Approximate values from a learned model for materials that may not exist (not simulated directly).

- interface of In0.4375Ga0.5625As0.5625P0.4375 with InAlAs (In content 12.5%), (001) orientation, at the in-plane lattice constant of GaAs: ML-HSE06 with spin–orbit coupling (remark: this method failed a lab check) hole barrier from the first layer into the second 0.3 eV
- interface of InGaAs (In content 43.75%) with InGaAs (In content 18.75%), (001) orientation, at the in-plane lattice constant of InP: ML-HSE06 with spin–orbit coupling (remark: this method failed a lab check) hole barrier from the first layer into the second -0.1 eV
- In0.1875Al0.8125As0.4375Sb0.5625/In0.75Al0.25As0.6875Sb0.3125 on InP(110): ML-HSE06 with spin–orbit coupling (remark: this method failed a lab check) hole barrier from the first layer into the second -0.2 eV
- interface of In0.25Ga0.75As0.5625P0.4375 with AlGaAs (Al content 93.75%), (110) orientation, at the in-plane lattice constant of GaAs: ML-HSE06 with spin–orbit coupling (remark: this method failed a lab check) hole barrier from the first layer into the second 0.4 eV
- interface of SiGe (Ge content 78.125%) with Si0.4375Ge0.5Sn0.0625, (001) orientation, at the in-plane lattice constant of Si0.75Ge0.25: ML-HSE06 with spin–orbit coupling (remark: this method failed a lab check) hole barrier from the first layer into the second 0.1 eV
- interface of InGaAs (In content 75%) with In0.3125Al0.6875As0.5Sb0.5, (001) orientation, at the in-plane lattice constant of InAs0.8125Sb0.1875: ML-HSE06 with spin–orbit coupling (remark: this method failed a lab check) hole barrier from the first layer into the second 0.0 eV
- Hg0.3125Mg0.6875S/AlAs on In0.125Ga0.875P(001): ML-HSE06 with spin–orbit coupling (remark: this method failed a lab check) hole barrier from the first layer into the second -1.3 eV
- interface of In0.4375Ga0.5625As0.5625P0.4375 with Zn0.375Cd0.625S0.9375Se0.0625, (001) orientation, at the in-plane lattice constant of GaAs: ML-HSE06 with spin–orbit coupling (remark: this method failed a lab check) hole barrier from the first layer into the second 1.3 eV
- interface of AlGaAs (Al content 56.25%) with Al0.625Ga0.375As0.4375Sb0.5625, (001) orientation, at the in-plane lattice constant of InP: ML-HSE06 with spin–orbit coupling (remark: this method failed a lab check) hole barrier from the first layer into the second -0.3 eV
- interface of In0.25Ga0.75As0.625Sb0.375 with InAs, (001) orientation, at the in-plane lattice constant of Al0.5Ga0.5Sb: ML-HSE06 with spin–orbit coupling (remark: this method failed a lab check) hole barrier from the first layer into the second 0.4 eV
- In0.3125Ga0.6875As0.0625Sb0.9375/In0.5Al0.5As on In0.25Al0.75As(001): ML-HSE06 with spin–orbit coupling (remark: this method failed a lab check) hole barrier from the first layer into the second 1.3 eV
- interface of In0.3125Al0.6875As0.25P0.75 with InGaAs (In content 6.25%), (001) orientation, at the in-plane lattice constant of In0.5625Ga0.4375As0.3125P0.6875: ML-HSE06 with spin–orbit coupling (remark: this method failed a lab check) hole barrier from the first layer into the second -0.6 eV
- In0.25Ga0.75As/AlP0.8125Sb0.1875 on ZnS0.1875Se0.8125(110): ML-HSE06 with spin–orbit coupling (remark: this method failed a lab check) hole barrier from the first layer into the second 0.7 eV
- interface of In0.125Al0.0625Ga0.8125As with In0.3125Al0.4375Ga0.25As0.5Sb0.5, (001) orientation, at the in-plane lattice constant of InAs0.5P0.5: ML-HSE06 with spin–orbit coupling (remark: this method failed a lab check) hole barrier from the first layer into the second 0.0 eV
- interface of Al0.125Ga0.875As0.5625P0.4375 with SiGe (Ge content 12.5%), (001) orientation, at the in-plane lattice constant of Si0.125Ge0.875: ML-HSE06 with spin–orbit coupling (remark: this method failed a lab check) hole barrier from the first layer into the second -0.2 eV
- interface of InGaP (In content 56.25%) with ZnCdSe (Zn content 87.5%), (001) orientation, at the in-plane lattice constant of GaAs: ML-HSE06 with spin–orbit coupling (remark: this method failed a lab check) hole barrier from the first layer into the second 0.4 eV